Estimated by a model fitted to DFT

| Formula | Symmetry | Case | Theory | Remark | Result |
|---|---|---|---|---|---|
| wurtzite AlN | P63mc | Ca on Al's site next to Sn on Al's site | ML-estimated HSE06 | shallow levels aren't counted | depth of the +2/+1 level below the CBM 5.49 eV |
| hafnon, HfSiO4 | - | Mg on the Si sublattice directly beside C occupying one O site | estimated HSE06 | shallow levels aren't counted | ε(+5/+4) referenced to the valence band edge 1.14 eV |
| monoclinic ZrO2 | P21/c | 1NN complex of one Nb atom in place of a host Zr atom with Nb on the Zr sublattice | surrogate HSE06 | - | pair binding energy at total charge +2 -0.08 eV |
| anatase TiO2 | - | single K atom replacing Ti next to a single Ga atom replacing Ti | ML-HSE06 | shallow levels aren't counted | charge transition level (-1/-2) below the conduction band minimum 2.33 eV |
| β-Ga2O3 | - | Ni_Ga substitution beside a Na_Ga substitution | surrogate HSE06 | - | pair binding energy (Na_Ga(0) + Ni_Ga(0) → Na_Ga–Ni_Ga(0)) 0.99 eV |
| diamond cubic Si | - | first-neighbour pair formed by Li at an interstitial site and the Pd-on-Si substitution | ML-HSE06 | - | association energy for Pd_Si(-1) + Li_i(+1) → Pd_Si–Li_i(0) 0.68 eV |
| diamond-cubic Ge | Fd-3m | substitutional Cl on the Ge sublattice next to the Ge vacancy | ML-HSE06 | - | binding energy (positive if they attract) (Fermi level at the conduction band's bottom) 2.94 eV |
| wurtzite GaN | - | Co_i defect and the Cu_Ga substitutional defect side by side | ML-estimated HSE06 | shallow levels aren't counted | thermodynamic +1/0 level above the valence band 1.51 eV |
| Cu2O | Pn-3m | Mo migration by the interstitial mechanism, cuprite, charge +2 | surrogate r2SCAN | - | migration energy 1.07 eV |
| bixbyite Y2O3 | - | defect pair of Zn replacing Y and a vanadium interstitial defect | estimated HSE06 hybrid DFT | shallow levels aren't counted | (2-/3-) level relative to the valence band maximum 5.59 eV |
| BN | F-43m | substitutional O on the N site directly beside As at a site normally held by N | estimated HSE06 | - | binding energy of the +1 complex 0.06 eV |
| low quartz (SiO2) | - | nearest-neighbor pair of a fluorine interstitial and selenium in place of one oxygen atom | estimated HSE06 | shallow levels aren't counted | ε(+2/+1) − E_V 0.36 eV |
| HfO2 | Pca21 | phosphorus atom occupying an oxygen site next to tungsten replacing a hafnium atom | ML-predicted HSE06 | - | stabilization energy of the pair in P_O(-1) + W_Hf(-1) → P_O–W_Hf(-2) 0.69 eV |
| wurtzite ZnO | - | Ag_Zn-V_Zn pair | ML-predicted HSE06 | - | pair binding energy (Ag_Zn(-1) + v_Zn(-2) → Ag_Zn–v_Zn(-3)) -0.77 eV |
| rock-salt MgO | - | Al on Mg's site next to interstitial Be | estimated HSE06 | - | defect-pair binding energy for Al_Mg(+1) + Be_i(+2) → Al_Mg–Be_i(+3) -0.71 eV |
| zinc-blende ZnTe | - | N_Te substitution paired with tantalum substituting for zinc | ML-HSE06 | - | charge-neutral pair binding energy 2.5 eV |
| bixbyite In2O3 | - | S at a site normally held by O next to substitutional Ge on the In site | ML-estimated HSE06 | - | energy gain upon Ge_In(+1) + S_O(0) → Ge_In–S_O(+1) 0.36 eV |
| 2H-WSe2 | P63/mmc | C_Se-Ge_W complex | surrogate HSE06 | - | binding energy (positive if they attract) (between neutral defects) 0.19 eV |
| SiC | F-43m | Ni hopping via vacancies, 3C, on Si's site, paired with a vacancy of Si, charge +1 | ML-predicted r2SCAN | - | rate-limiting migration barrier 5.15 eV |
| rutile SnO2 | P42/mnm | Ga on Sn's site next to interstitial Ni | ML-HSE06 | - | binding energy of the +2 complex 1.33 eV |
| 2H-WS2 | P63/mmc | nearest-neighbour pair of Al occupying one W site and one Fe atom in place of a host W atom | surrogate HSE06 | shallow levels aren't counted | energy of the -2/-3 transition below the conduction band bottom 0.41 eV |
| Hf0.5Zr0.5O2 in hafnia's polar orthorhombic form, with Hf and Zr in alternate (001) planes | - | K_Hf-N_i complex | ML-estimated HSE06 | - | complex binding energy, K_Hf(-2) + N_i(+2) → K_Hf–N_i(0) 2.01 eV |
| 2H-MoS2 | P63/mmc | B on Mo's site next to Zn on Mo's site | ML-predicted HSE06 | - | binding energy associated with B_Mo(-1) + Zn_Mo(-2) → B_Mo–Zn_Mo(-3) -0.05 eV |
| rock-salt TiN | - | Mo_N–V_N complex | surrogate r2SCAN | - | migration barrier 3.71 eV |
| zinc-blende GaP | - | Cd on the Ga site beside As replacing a P atom | ML-HSE06 | - | fixed-charge binding energy for As_P(0) + Cd_Ga(-1) → As_P–Cd_Ga(-1) -0.03 eV |
| diamond | - | Pt on the C sublattice paired with S substituting for C at nearest-neighbour distance | ML-HSE06 | - | binding energy associated with Pt_C(0) + S_C(+1) → Pt_C–S_C(+1) 2.93 eV |
| hexagonal La2O3 | - | complex of C substituting for La and a Ca_La substitution | surrogate HSE06 | shallow levels aren't counted | CBM-referenced depth of ε(+2/+1) 4.56 eV |
| cubic GaAs | - | interstitial K atom as a nearest neighbour of one Be atom in place of a host Ga atom | ML-estimated HSE06 | - | energy gain upon Be_Ga(-1) + K_i(+1) → Be_Ga–K_i(0) 0.37 eV |
| rutile GeO2 | - | -1 state of the B interstitial | surrogate r2SCAN | - | migration energy 1.61 eV |
| crystalline InGaZnO4, with Ga and Zn ordered in rows | - | nearest-neighbour pair of the Nb_Ga substitutional defect and an empty Zn lattice site | estimated HSE06 | - | association energy for Nb_Ga(+2) + v_Zn(-2) → Nb_Ga–v_Zn(0) 1.8 eV |
| corundum (Al2O3) | - | interstitial Al and Ta substituting for Al on neighbouring sites | estimated HSE06 | shallow levels aren't counted | ε(-1/-2) measured down from the conduction band edge 0.4 eV |
| rhombohedral LaAlO3 | - | +2 state of Mo atom at an interstitial site | estimated r2SCAN | - | migration energy 1.6 eV |